## GaSe [#187], O replacing Se, in the growth that favours it most
ML-r2SCAN+rVV10 with HSE06 band edges results
remark: further charges may be stable
formation energy for EF in the middle of the band gap: 0.9 eV

## Ir3Fe [#59], (011) face
ML-DFT (r2SCAN) results
E_vac − EF: 4.9 eV

## Sn-ended SrSnO3(010) (orthorhombic perovskite type) with a Cr(110) overlayer
ML-r2SCAN+rVV10 results
remark: this method failed a lab check
ideal work of separation (W_sep): 3.0 J m⁻²

## Sn4V3Co [#215], vacancy-mediated vanadium self-diffusion, ion charge: 3, path: the easiest
ML-HSE06 on a learned potential's paths results
migration barrier: 1.5 eV

## HfBa3F10 [#63], neutral Hf vacancy, Hf-rich
ML-DFT (r2SCAN) results
E_form: 16.5 eV

## Ta/amorphous HfSiO4 interface
ML-DFT (r2SCAN) results
remark: a learned potential made the glass
unrelaxed work of separation: 2.5 J m⁻²

## monolayer h-BN on NiTe2
ML-r2SCAN+rVV10 results
unrelaxed work of separation W_sep: 0.3 J m⁻²

## NaLiO [Pnma]
ML-DFT (r2SCAN) results
CBM effective mass: 0.5 m_e

## a-SiO2-Sc2O3 (molar ratio 93.6:6.4)
ML-DFT (r2SCAN) results
remark: a learned potential made the glass
formation energy per atom: -3.0 eV/atom

## AlIn2P3 [#5]
ML-HSEsol results
remark: without LO-TO splitting
highest phonon wavenumber at q = 0 (without LO–TO splitting): 426 cm-1

## Mo3B2(110) (P4/mbm) contact on InSb(110) (F-43m), fit 2
ML-r2SCAN+rVV10 with HSE06 band edges results
remark: this method failed a lab check
n-type barrier height: -0.2 eV

## Ga [R-3m], dilute Pt solute
ML-r2SCAN+rVV10 results
ΔH_sol (elemental solute reference): -0.8 eV

## VTiSrTl5S8 [#18], (001) face
ML-r2SCAN+rVV10 results
surface energy σ: 0.3 J m⁻²

## SnHg2SiP4 [#121], (102) face
an ML model of the study of adsorption in HSE06 (starting from r2SCAN's structures) results
E_ads(S) from HSE06: -0.5 eV

## W2C(111) (Pbcn)/Al2O3(0001) (R-3c), fit 2
ML-r2SCAN+rVV10 results
remark: this method failed a lab check
separation work: 2.2 J m⁻²

## bilayer CdPSe3
ML-r2SCAN+rVV10 results
remark: this method failed a lab check
interfacial work of separation: 0.25 J m⁻²

## Au2Zr4C3 [#123], (001) face
ML-DFT (r2SCAN) results
E_vac − EF: 4.4 eV

## Si0.125Ge0.78125Sn0.09375/Al0.875Ga0.125As heterostructure, strained to Ge (110)
ML-HSE06 + spin-orbit coupling results
remark: this method failed a lab check
band offset VBM(first layer) − VBM(second layer): 1.3 eV

## Mg6HfV2O10 [P21/m]
ML-DFT (r2SCAN) results
remark: without LO-TO splitting
highest phonon wavenumber at q = 0 (without LO–TO splitting): 674 cm-1

## Zn2GeSiAs4 [I-42m]
ML-r2SCAN+rVV10 results
predicted bandgap energy: 0.1 eV

## CuCsCl3 [#12]
ML-hybrid DFT (HSE06) results
predicted bandgap energy: 2.5 eV

## SnRbCsTe3 [#2]
ML-r2SCAN+rVV10 results
predicted bandgap energy: 1.3 eV

## ThZrO4 [P2/c]
ML-DFT (r2SCAN) results
modulus of elasticity in shear: 75 GPa

## a-Y2O3-In2O3-ZnO (molar ratio 43.9:31.6:24.6)
ML-r2SCAN+rVV10 results
remark: a learned potential made the glass
elastic modulus (E): 107 GPa

## AgSbSeS [R3m]
ML-hybrid DFT (HSE06) results
predicted bandgap energy: 1.3 eV

## BeSO4 [#82]
ML-r2SCAN+rVV10, quasi-harmonic to first order results
average linear CTE at 300 K (r2SCAN): 12 ×10⁻⁶ K⁻¹

## RaBe2P2O8 [#142]
ML-r2SCAN+U results
modulus of elasticity in shear: 51 GPa

## Cr4ZnTeSe6 [#194], Mn replacing Zn
an ML model of the study of a defect (r2SCAN+rVV10, against HSE06's band edges) results
remark: further charges may be stable
formation energy of the defect with the Fermi level at mid-gap, under growth conditions that favour it: -0.1 eV

## AlZr5 [P6/mmm], Al and Zr on each other's sites, charge: 0
ML-DFT (r2SCAN) results
antisite pair formation energy (nearby sites): 1.0 eV

## La2NiAl10 [I4/mmm]
ML-r2SCAN+rVV10, quasi-harmonic to first order results
average linear CTE at 300 K (r2SCAN): 12 ×10⁻⁶ K⁻¹

## SnCd4As2Se3 [#119], temperature: 300
ML-DFT (r2SCAN) results
lattice contribution to the thermal conductivity at 300 K (directional average, single isotope per element, r2SCAN + BTE): 5 W/(m K)

## a-S49Ca27Ge24
ML-r2SCAN with HSE06's shift results
remark: a learned potential made the glass; this method failed a lab check
predicted optical band gap (Tauc): 2.4 eV